Surrogate-model predictions

compound, method, remark, work of separation [J/m²]
chalcopyrite CuBS2(101) on tetragonal BaAu2O4(101), estimated r2SCAN+rVV10, -, 0.78
Au(001)/Na2O(111) interface, estimated r2SCAN+rVV10, this method failed a lab check: a work of adhesion's change between two substrates, 0.74
hexagonal MoC(10-11) on tetragonal FePt(101), estimated r2SCAN+rVV10, -, 3.45
orthorhombic Pd2B(110) on rhombohedral CaPdF6(01-12), estimated r2SCAN+rVV10, this method failed a lab check: work of separation, 1.12
P-4m2 HgCdTe2(112) [zincblende (110)] on P6/mmm Li3N(11-20), estimated r2SCAN+rVV10, -, 1.38
tetragonal Zr5Te4(110) on rhombohedral KLaS2(10-14), estimated r2SCAN+rVV10, this method failed a lab check: work of separation, 0.53
fcc Cu(100) on tetragonal ZnGeAs2(100), estimated r2SCAN+rVV10, this method failed a lab check: work of separation, 1.91
cubic Pd3Sn(100) on cubic YSb(100), estimated r2SCAN+rVV10, -, 2.6
Li(110)/B2O3(01−11) interface, estimated r2SCAN+rVV10, this method failed a lab check: a work of adhesion's change between two substrates, 1
R-3m HgIn(10-14) on Fm-3m NdN(100), estimated r2SCAN+rVV10, this method failed a lab check: work of separation, 1.04
Fd-3m ScNi2(111) on Pm-3m ScPt3(111), estimated r2SCAN+rVV10, -, 4.14
P42/nmc Nb4O5(100) on Cmcm Y3Ge4(001), estimated r2SCAN+rVV10, -, 2.58
β-FeSi2(110) on ε-GaSe(0001), estimated r2SCAN+rVV10, -, 0.36
fluorite-type NiSi2(110) on rutile RuO2(110), estimated r2SCAN+rVV10, -, 2.43
tetragonal CaO2(001) on orthorhombic ScAlN2(010) [wurtzite (10-10)], estimated r2SCAN+rVV10, -, 2.54
tetragonal V8N(100) on cubic MgSe(100), estimated r2SCAN+rVV10, this method failed a lab check: work of separation, 1.93
F-43m YNiSb(110) on I-42d AgInTe2(110), estimated r2SCAN+rVV10, -, 1.66
Fm-3m TaN(100) on R-3m Ba2PCl(10-14), estimated r2SCAN+rVV10, this method failed a lab check: work of separation, 0.92
Cu(001)/NaTaO3(120) interface, estimated r2SCAN+rVV10, this method failed a lab check: a work of adhesion's change between two substrates, 0.61
Zr(0001)/Pt-terminated PtCoO2(0001) interface, estimated r2SCAN+rVV10, "this method has passed no lab check, and failed one on pairs that react", 6.91
L21 Co2MnAl(110) on tetragonal BaSrTi2O6(110) [perovskite (100)], estimated r2SCAN+rVV10, this method failed a lab check: work of separation, 2.17
Pm-3m NdHg(110) on Pm-3m TaIr3(111), estimated r2SCAN+rVV10, -, 3.16
tetragonal WSi2(110) on cubic LaRu2(100), estimated r2SCAN+rVV10, -, 3.6
orthorhombic YAlO3(100) on tetragonal GeO2(110), estimated r2SCAN+rVV10, -, 0.96
P42/mnm CoGa3(001) on I41/amd MoB(001), estimated r2SCAN+rVV10, -, 3.42
hexagonal LaGa2(10-12) on tetragonal K2MgH4(001), estimated r2SCAN+rVV10, this method failed a lab check: work of separation, 0.6
body-centered tetragonal In(101) on tetragonal NbP(101), estimated r2SCAN+rVV10, -, 2.05
B2 TiTc(111) on fluorite-type NiSi2(111), estimated r2SCAN+rVV10, -, 4.68
Im-3m V(100) on P63/mmc Ti2AlN(0001), estimated r2SCAN+rVV10, -, 4.13
F-43m BP(110) on Fm-3m PbTe(100), estimated r2SCAN+rVV10, -, 0.85
orthorhombic Hf3AlN(010) on fcc Cu(100), estimated r2SCAN+rVV10, -, 3.98
I4/mmm HfH2(101) on P-3m1 SiTe2(0001), estimated r2SCAN+rVV10, -, 1.56